## Ta₂Cr₄O₉ in #165
ML-DFT-r2SCAN results
compression modulus: 208 GPa

## Tc₂Ru₃C in #187
ML-DFT-r2SCAN results
compression modulus: 350 GPa